Surrogate-model predictions

[ML-predicted r2SCAN+rVV10] Hf(10-11) on La3TaO7(001) (remark: this method failed a lab check: work of separation): interfacial work of separation = 2.3 J/m^2
[ML-predicted r2SCAN+rVV10] BaO-terminated cubic perovskite-structured BaTiO3(001) covered by Mg(0001) (remark: this method failed a lab check: a work of adhesion's change between two substrates): interfacial work of separation = 0.43 J/m^2
[ML-predicted r2SCAN+rVV10] HoHg(100) on tetragonal ZrO2(001) (remark: this method failed a lab check: work of separation): interfacial work of separation = 2.76 J/m^2
[ML-predicted r2SCAN+rVV10] Ba3As2O8(01-12) on BaSiN2(010): interfacial work of separation = 0.79 J/m^2
[ML-predicted r2SCAN+rVV10] CuGaS2(101) on InSb(110): interfacial work of separation = 0.46 J/m^2
[ML-predicted r2SCAN+rVV10] Y3Ge5(010) on CaBr2(010) (remark: this method failed a lab check: work of separation): interfacial work of separation = 0.64 J/m^2
[ML-predicted r2SCAN+rVV10] NbAs(001) on V3Sn(100): interfacial work of separation = 4.86 J/m^2
[ML-predicted r2SCAN+rVV10] LaPt2(110) on PaIr3(100): interfacial work of separation = 3.71 J/m^2
[ML-predicted r2SCAN+rVV10] B-type pentoxide-structured Ta2O5(111) covered by Pd(111) (remark: this method failed a lab check: a work of adhesion's change between two substrates): interfacial work of separation = 1.08 J/m^2
[ML-predicted r2SCAN+rVV10] Fm-3m Ca(111) on P6/mmm BaAg5(0001): interfacial work of separation = 1.73 J/m^2
[ML-predicted r2SCAN+rVV10] Co2MnAl(100) on Al5C3N(0001) (remark: this method failed a lab check: work of separation): interfacial work of separation = 2.37 J/m^2
[ML-predicted r2SCAN+rVV10] P6/mmm MgB2(10-11) on F-43m BN(110) (remark: this method failed a lab check: work of separation): interfacial work of separation = 1.14 J/m^2